These calculated values have been blurred a little, so none is exact.

For Al0.3125Ga0.6875As/In0.375Al0.625As0.375P0.625 on GaAs(001), the approximate HSE06 with spin–orbit coupling conduction band discontinuity ΔE$_c$ (positive if higher in In$_{0.375}$Al$_{0.625}$As$_{0.375}$P$_{0.625}$) is 0.07 eV.
The short answer is that the approximate r2SCAN meta-GGA association energy (F$_{\mathrm{O}}^{•}$ + V$_{\mathrm{Ge}}$′ ⇌ (F$_{\mathrm{O}}$–V$_{\mathrm{Ge}}$)$^{×}$, energy released on pairing) for the F$_{\mathrm{O}}$–V$_{\mathrm{Ge}}$ complex in alpha-quartz germanium(IV) oxide (remark: F_O–v_Ge can rearrange into a lower defect; v_Ge can rearrange into a lower defect) is about 3.1 eV.
Approximate r2SCAN meta-GGA puts the energy of the lowest-lying structure found with net charge -4 and pair distance 5.45 Å, referenced to the closest pair for the Mg$_{\mathrm{Ga}}$–V$_{\mathrm{Ga}}$ complex in gallium monophosphide (remark: Mg_Ga–v_Ga can rearrange into a lower defect) at about -0.34 eV.
The approximate r2SCAN meta-GGA number for the impurity segregation energy (interface minus bulk GaAs) of In in place of Al or Ga at the interface of Al0.5Ga0.5As on GaAs(001) (0.78×10¹⁴ per cm²) is -0.1 eV.
Q: What is the approximate r2SCAN meta-GGA vacancy formation energy for Si migration by the vacancy mechanism in Rh (Fm-3m, fcc, on Rh's site, paired with a vacancy of Rh)? A: 1.7 eV.
Applied to Ag migration by the interstitial mechanism in BN (F-43m, zinc-blende, charge 0, unpaired electrons: 1), approximate r2SCAN meta-GGA gives the energy barrier for three-dimensional migration as 2.62 eV.
For the intergranular segregation free energy of titanium containing dissolved chromium at 450 kelvin, approximate r2SCAN meta-GGA yields -0.04 eV.
In the approximate HSE06 with spin–orbit coupling description of As for Si in plane 2 (site 4, with 3 Ti and 3 Si as neighbours) at a contact of amorphous Ti0.50Si0.50 on Si, sample 17, the change in electron barrier height (ΔΦ$_B$,n) is about -0.25 eV.
Approximate r2SCAN meta-GGA impurity segregation energy (interface minus bulk Si$_{0.5}$Ge$_{0.5}$) for Ga replacing Ge or Si at the interface between Si$_{0.5}$Ge$_{0.5}$ and the Si(001) substrate (0.84×10¹⁴ cm⁻²) (remark: the alloy is an ordered stand-in): about 0.12 eV.
In approximate r2SCAN meta-GGA, the site energy when replacing indium in the second atomic layer of In$_{0.5}$Ga$_{0.5}$As, with the main interface site taken as zero associated with Zn replacing Al, Ga or In at the interface of In$_{0.5}$Al$_{0.5}$As grown on (001) In$_{0.5}$Ga$_{0.5}$As (1.44×10¹⁴ cm⁻²) is about 0.1 eV.
The approximate PBE0 data give the association energy (Sr$_{\mathrm{Hf}}$′′ + Ti$_{\mathrm{Hf}}^{×}$ ⇌ (Sr$_{\mathrm{Hf}}$–Ti$_{\mathrm{Hf}}$)′′, energy released on pairing) for Sr on Hf's site next to Ti on Hf's site in HfZrO4 (Pc, an ordered alloy) as about 0.0 eV.
The value we adopt for the approximate HSE06 hybrid DFT association energy (C$_{\mathrm{O}}$′′ + Hf$_{\mathrm{Ga}}^{•}$ ⇌ (C$_{\mathrm{O}}$–Hf$_{\mathrm{Ga}}$)′, energy released on pairing) of the C$_{\mathrm{O}}$–Hf$_{\mathrm{Ga}}$ complex in monoclinic gallium sesquioxide is 1.02 eV.
